Estimated by a model fitted to DFT

β-Ga2O3, Al_Ga-Cu_Ga pair by ML-HSE06 (remark: shallow levels aren't counted) → ε(+1/0) − E_V 0.59 eV
ZrN, N-site Ag with an adjacent N vacancy, rock-salt by ML-estimated r2SCAN → migration barrier 3.79 eV
alpha-quartz SiO2 in P3221, P on O's site next to interstitial O by ML-HSE06 (remark: shallow levels aren't counted) → transition level for 0/-1 relative to the VBM 4.72 eV
bixbyite Sc2O3, As-on-Sc substitution directly beside the O vacancy by ML-predicted HSE06 → binding energy (positive if they attract) (Fermi level at the conduction band's bottom) 2.3 eV
cubic diamond (C), Fe_i interstitial beside a silicon atom occupying a carbon site by ML-HSE06 → binding energy (positive if they attract) (Si_C(0) + Fe_i(-1) → Si_C–Fe_i(-1)) 0.77 eV
monoclinic HfO2, Be_Hf-Cu_i complex by ML-estimated HSE06 → binding energy (positive if they attract) (Be_Hf(-1) + Cu_i(+2) → Be_Hf–Cu_i(+1)) 2.49 eV
InGaZnO4 in P2/m, complex of Re in place of one Ga atom and W in place of one In atom, an ordered alloy by surrogate HSE06 (remark: shallow levels aren't counted) → +2/+1 level relative to the VBM 2.64 eV
fluorite-type NiSi2, Ga_Si + V_Si complex by ML-estimated r2SCAN → hopping barrier for long-range diffusion 1.74 eV